Calculated results with some random noise added

{"formula": "HfZrO4", "sg": "Pc", "case": "single Al atom replacing Hf adjacent to Al at a site normally held by Hf, an ordered alloy", "xc": "approximate HSE06", "remark": "the host may rearrange around Al_Hf–Al_Hf(0); the host may rearrange around Al_Hf(+1)", "binding energy with the Fermi level at the host's own trapped hole's level [eV]": 1.11}
{"formula": "monoclinic HfO2", "case": "nearest-neighbor pair of a copper atom at an interstitial site and silicon substituting for hafnium", "xc": "approximate HSE06", "fixed-charge binding energy (q = +2) [eV]": 1.24}
{"formula": "theta-Al2O3", "sg": "C2/m", "case": "Hf atom occupying an Al site next to interstitial H", "xc": "approximate HSE06", "pair binding energy at total charge -1 [eV]": 0.45}
{"formula": "bixbyite In2O3", "sg": "Ia-3", "case": "Mo substituting for In beside substitutional Hf on the In sublattice", "xc": "approximate HSE06", "binding energy with the Fermi level at the conduction band's bottom [eV]": -0.01}
{"formula": "zinc-blende InP", "case": "Cd on In's site next to Zn on In's site", "xc": "approximate HSE06", "remark": "Cd_In–Zn_In(-1) may not be converged", "binding energy (attraction positive) for Cd_In(-1) + Zn_In(-1) + h⁺ → Cd_In–Zn_In(-1) [eV]": -0.17}
{"formula": "wurtzite AlN", "sg": "P63mc", "case": "B substituting for Al paired with C replacing a N atom", "xc": "approximate HSE06", "remark": "B_Al–C_N(+3) has rearranged away from the named sites", "binding energy (positive if they attract) (B_Al(+1) + C_N(+1) + h⁺ → B_Al–C_N(+3)) [eV]": 2.99}
{"formula": "diamond", "case": "Sn on C's site next to interstitial H", "xc": "approximate HSE06", "binding energy for all-neutral constituents [eV]": -0.92}
{"formula": "rutile GeO2", "case": "first-neighbour pair formed by the F-on-O substitution and a single Al atom replacing Ge", "xc": "approximate HSE06", "binding energy (positive if they attract) (between neutral defects) [eV]": 4.06}